| Compound | Space group | Functional | Result |
|---|---|---|---|
| Y<sub>2</sub>Lu<sub>2</sub>GeS<sub>8</sub> | Cmc2<sub>1</sub>, No. 36 | ML-DFT (r2SCAN) | largest shear thickness coupling k2 3.6 % |
| Zr2MnCr2O9 | P4 | ML-DFT (r2SCAN) | lead of parallel spins over the best other order -1 meV per magnetic atom |